Estimated by a model fitted to DFT

ML-predicted r2SCAN+rVV10 gives hexagonal BaAgSb(0001)/tetragonal Sr<sub>4</sub>As<sub>2</sub>O(101) an ideal work of separation of 1.05 J/m². ML-predicted r2SCAN+rVV10 gives monoclinic Cu<sub>2</sub>SiSe<sub>3</sub>(010)/cubic La<sub>2</sub>Hf<sub>2</sub>O<sub>7</sub>(110) an ideal work of separation of 0.97 J/m². ML-predicted r2SCAN+rVV10 gives the Os(0001)/LaPO<sub>4</sub>(010) interface (remark: this method failed a lab check: a work of adhesion's change between two substrates) an ideal work of separation of 0.65 J/m². ML-predicted r2SCAN+rVV10 gives cubic YIr<sub>2</sub>(111)/hexagonal Ta<sub>2</sub>AlC(0001) an ideal work of separation of 4.63 J/m². ML-predicted r2SCAN+rVV10 gives Pn-3m Cu2O(110) on R-3c LaAlO3(11-20) an ideal work of separation of 1.36 J/m². ML-predicted r2SCAN+rVV10 predicts that oP<sub>10</sub>-CrB<sub>4</sub>(100)/orthorhombic BaCO<sub>3</sub>(101) (remark: this method failed a lab check: work of separation) has an ideal work of separation of 1.46 J/m². ML-predicted r2SCAN+rVV10 predicts that the Ir(001)/rutile-structured GeO<sub>2</sub>(100) interface (remark: this method failed a lab check: a work of adhesion's change between two substrates) has an ideal work of separation of 1.4 J/m². ML-predicted r2SCAN+rVV10 predicts that P63mc CdS(10-10) on Immm K2PtS2(011) has an ideal work of separation of 0.46 J/m². ML-predicted r2SCAN+rVV10 predicts that cubic TiN(100)/cubic Gd<sub>3</sub>Ga<sub>5</sub>O<sub>12</sub>(110) (remark: this method failed a lab check: work of separation) has an ideal work of separation of 1.69 J/m². ML-predicted r2SCAN+rVV10 gives fcc Cu(110)/hexagonal WC(11-20) an ideal work of separation of 3.44 J/m². ML-predicted r2SCAN+rVV10 gives P63mc CdSe(0001)A on R-3m SnSb2Te4(0001) an ideal work of separation of 0.21 J/m². ML-predicted r2SCAN+rVV10 predicts that cubic Li<sub>2</sub>Te(111)/tetragonal Ba<sub>4</sub>As<sub>2</sub>O(101) has an ideal work of separation of 0.57 J/m². ML-predicted r2SCAN+rVV10 predicts that L12-ordered CuAu<sub>3</sub>(100)/orthorhombic MoP<sub>2</sub>(111) has an ideal work of separation of 2.35 J/m². ML-predicted r2SCAN+rVV10 predicts that P212121 As2O5(101) on P41212 SiO2(101) has an ideal work of separation of 1.14 J/m². ML-predicted r2SCAN+rVV10 gives Al3Sc(111) on CeO2(111) (fluorite structure) (remark: this method failed a lab check: a work of adhesion's change between two substrates) an ideal work of separation of 1.89 J/m². ML-predicted r2SCAN+rVV10 predicts that Pm-3m LaPd3(111) on R-3m Sb(0001) has an ideal work of separation of 1.42 J/m². ML-predicted r2SCAN+rVV10 predicts that monoclinic MoO<sub>2</sub>(10-1)/orthorhombic Ca<sub>2</sub>SnO<sub>4</sub>(010) (remark: this method failed a lab check: work of separation) has an ideal work of separation of 1.43 J/m². ML-predicted r2SCAN+rVV10 predicts that hexagonal PtSb(10-11)/proustite Ag<sub>3</sub>AsS<sub>3</sub>(11-20) (remark: this method failed a lab check: work of separation) has an ideal work of separation of 1.16 J/m². ML-predicted r2SCAN+rVV10 predicts that body-centered cubic V(111)/hexagonal MoS<sub>2</sub>(0001) (remark: this method failed a lab check: work of separation) has an ideal work of separation of 2.17 J/m². ML-predicted r2SCAN+rVV10 predicts that Pm-3m YPt3(110) on R-3m PtCoO2(01-12) has an ideal work of separation of 2.49 J/m². ML-predicted r2SCAN+rVV10 predicts that antifluorite Rh<sub>2</sub>P(111)/cubic BeS(110) (remark: this method failed a lab check: work of separation) has an ideal work of separation of 0.91 J/m². ML-predicted r2SCAN+rVV10 gives P63/mmc SrAgP(0001) on Pnma LaAsTe(001) an ideal work of separation of 1.74 J/m². ML-predicted r2SCAN+rVV10 gives face-centered cubic Ac(111)/tetragonal ZnSnP<sub>2</sub>(110) (remark: this method failed a lab check: work of separation) an ideal work of separation of 2.04 J/m². ML-predicted r2SCAN+rVV10 predicts that body-centered tetragonal Pa(101)/tetragonal Nb<sub>3</sub>Si<sub>2</sub>(100) has an ideal work of separation of 4 J/m². ML-predicted r2SCAN+rVV10 gives orthorhombic Ti<sub>3</sub>B<sub>4</sub>(001)/tetragonal CoPt(101) an ideal work of separation of 4.15 J/m². ML-predicted r2SCAN+rVV10 gives monoclinic NbSb<sub>2</sub>(10-1)/zircon GdVO<sub>4</sub>(100) (remark: this method failed a lab check: work of separation) an ideal work of separation of 0.36 J/m². ML-predicted r2SCAN+rVV10 gives tetragonal Bi<sub>2</sub>O<sub>2</sub>Se(101)/cubic CdTe(110) an ideal work of separation of 0.26 J/m². ML-predicted r2SCAN+rVV10 predicts that hexagonal Dy(10-11)/trigonal SrZn<sub>2</sub>As<sub>2</sub>(0001) (remark: this method failed a lab check: work of separation) has an ideal work of separation of 2.11 J/m². ML-predicted r2SCAN+rVV10 gives orthorhombic Sc<sub>2</sub>Se<sub>3</sub>(001)/monoclinic Ga<sub>2</sub>Se<sub>3</sub>(010) an ideal work of separation of 1.02 J/m². ML-predicted r2SCAN+rVV10 predicts that tetragonal CoPt(101)/hexagonal Dy(0001) has an ideal work of separation of 3.92 J/m². ML-predicted r2SCAN+rVV10 predicts that tetragonal ZrH<sub>2</sub>(112)/L12 Ni<sub>3</sub>Si(110) has an ideal work of separation of 4.21 J/m². ML-predicted r2SCAN+rVV10 gives Fm-3m Ir2P(100) on I4/mmm TaNi2(110) an ideal work of separation of 5.62 J/m².